Learned estimates of DFT results for known or invented materials (not calculations):

## La$_{13}$Ge$_5$PtRh$_4$ (space group #71)
ML-r2SCAN results
ω$_p$: 1.6 eV

## KBa2Nb3Au9 (space group P-3m1)
ML-r2SCAN results
r2SCAN plasma frequency: 3.0 eV

## Ti$_6$Fe$_{16}$Si$_7$ (space group #225)
ML-r2SCAN results
ω$_p$: 1.7 eV

## Ca8Al7CuSi2 (space group R-3m)
ML-r2SCAN results
ω$_p$: 2.4 eV

## PrMnB$_4$ (space group #55)
ML-r2SCAN results
ω$_p$: 2.0 eV

## LaPt$_2$V$_2$ (space group #139)
ML-r2SCAN results
ω$_p$: 2.9 eV

## La$_{12}$Al$_9$Ni$_6$Ag$_4$Au$_2$ (space group #160)
ML-r2SCAN results
ω$_p$: 1.9 eV

## NiPt$_2$Sn$_4$ (space group #166)
ML-r2SCAN results
ω$_p$: 5.9 eV

## Pd$_3$FeIr$_{12}$ (space group #123)
ML-r2SCAN results
ω$_p$: 4.8 eV

## Mg$_2$Ga$_6$Pd$_3$Au (space group #164)
ML-r2SCAN results
ω$_p$: 6.2 eV

## ZrMn$_4$Al (space group #216)
ML-r2SCAN results
ω$_p$: 2.0 eV

## La$_3$Mg$_2$Ni$_4$ (space group #12)
ML-r2SCAN results
ω$_p$: 3.0 eV

## Ba2Te2Se5 (space group Imma)
ML-r2SCAN+rVV10 results
ω$_p$: 3.7 eV

## V$_4$CuNi$_3$Sb$_8$ (space group #215)
ML-r2SCAN results
ω$_p$: 2.1 eV

## Pr$_3$In$_4$Si (space group #140)
ML-r2SCAN results
ω$_p$: 2.3 eV

## La$_2$MgPd$_4$As$_3$ (space group #115)
ML-r2SCAN results
ω$_p$: 3.2 eV